Task: estimate the ML-r2SCAN meta-GGA result for Pt$_5$Ir in P-62m.
Answer: plasma frequency 5.98 eV

Task: estimate the ML-HSE06 with spin–orbit coupling result for the junction between Zn$_x$Cd$_{1-x}$Se (x = 0.5625) and Hg$_{0.1875}$Zn$_{0.125}$Cd$_{0.6875}$Se (substrate: Zn$_{0.5625}$Cd$_{0.4375}$Se(001)) (remark: this method failed a lab check).
Answer: electron barrier from the first layer into the second -0.57 eV

Q: What does ML-r2SCAN meta-GGA give for amorphous Al58Si30Zr12 oxide (remark: a learned potential made the glass)?
A: The static dielectric constant is 8.1.

Task: estimate the ML-r²SCAN+rVV10 result for P63/mcm Y5Ge3(0001) on Fd-3m ScNi2(111) (remark: this method failed a lab check).
Answer: work of separation 3.31 J/m²

Q: What does ML-HSE06 with spin–orbit coupling give for In0.375Ga0.625As0.8125Sb0.1875/Al0.375Ga0.625Sb on InP(001) (remark: this method failed a lab check)?
A: The hole barrier from the first layer into the second is -0.47 eV.

Task: estimate the ML-r2SCAN meta-GGA result for Ba$_2$SrHfO$_6$ in Fm-3m.
Answer: plasma frequency 2.25 eV

Task: estimate the ML-DFT (PBEsol) result for TiTaAuN in P-3m1.
Answer: bulk modulus 216 GPa

Q: What does ML-HSE06 hybrid DFT give for Rb$_4$CuO$_4$(011) surface in P-1 (from the bulk band edges)?
A: The ionization potential is 3.07 eV.

Q: What does ML-r²SCAN+rVV10 with HSE06 band edges give for a film of F-43m cadmium selenide (110) on Pm-3m strontium zirconate (100)?
A: The valence offset (film less substrate) is 1.44 eV.

Q: What does an ML model of the study of adsorption in HSE06+D4 (starting from r²SCAN's structures) give for the (210) surface of Al4Sb3As in P-43m?
A: The adsorption energy of S by HSE06+D4 is -1.16 eV.

Q: What does ML-r²SCAN+rVV10 give for the (100) surface of PaO(BO3) in C2/m?
A: The surface energy is 0.58 J/m².

Q: What does ML-r2SCAN meta-GGA give for As$_3$H$_8$C$_3$SN$_2$O$_2$ in P-1?
A: The electronic permittivity by r2SCAN is 3.51.

Task: estimate the ML-HSE06 with spin–orbit coupling result for In0.25Al0.75N/Al0.875Ga0.125N on GaN(0001) (remark: this method failed a lab check).
Answer: hole barrier from the first layer into the second 0.30 eV

Q: What does ML-r²SCAN+rVV10 give for GeGa$_2$Se$_4$ in Pbam?
A: The predicted band gap is 0.93 eV.

Q: What does ML-r²SCAN+rVV10 give for P4/mmm TiAl(110) on P-31m CaSb2O6(10-12) (remark: this method failed a lab check)?
A: The work of separation is 3.41 J/m².

Q: What does ML-r²SCAN+rVV10 with HSE06 band edges give for a film of I-42d copper aluminum ditelluride (110) on Fd-3m zinc thioaluminate (111)?
A: The valence offset (film less substrate) is 1.49 eV.

Q: What does ML-r2SCAN meta-GGA give for RbNaMo$_3$O$_{10}$ in P-1?
A: The hole mass is 10.4 m_e.

Task: estimate the ML-r²SCAN with hybrid band edges result for a Hf$_{0.9}$Mg$_{0.1}$O$_{1.9}$/InAlAs$_2$ gate stack (remark: a learned potential made the glass; this method failed a lab check).
Answer: electron barrier 1.90 eV

Q: What does ML-r2SCAN meta-GGA give for tin calcium gallium oxide glass (Sn$_{0.63}$Ca$_{0.21}$Ga$_{0.16}$O$_{1.71}$) (remark: a learned potential made the glass)?
A: The static dielectric constant is 13.8.

Q: What does ML-r2SCAN meta-GGA give for SrPdPtSn2 in Cmcm?
A: The predicted band gap is 0.00 eV.

Q: What does an ML model of a dielectric-dependent hybrid with spin–orbit coupling give for the junction between SrHf$_x$Sn$_{1-x}$O$_3$ (x = 0.5) and PbZr$_x$Ti$_{1-x}$O$_3$ (x = 0.5) (substrate: KTaO$_3$(001)) (remark: this method failed a lab check)?
A: The electron barrier from the first layer into the second is -2.11 eV.

Q: What does ML-HSE06 hybrid DFT give for Si$_{16.6}$Ti$_{13}$Mg$_{8.1}$Sc$_{2.8}$O$_{35.7}$N$_{23.8}$ glass (remark: a learned potential made the glass)?
A: The predicted gap with tail states is 3.12 eV.

Q: What does ML-r2SCAN meta-GGA give for RhIn on top of zinc telluride (001)?
A: The interface energy is 0.82 J/m².

Task: estimate the ML-DD-RSH-CAM result for Ba on O's site in YBO2Se in Cmc21 (remark: further charges may be stable).
Answer: transition level above valence band (0/-1) 3.15 eV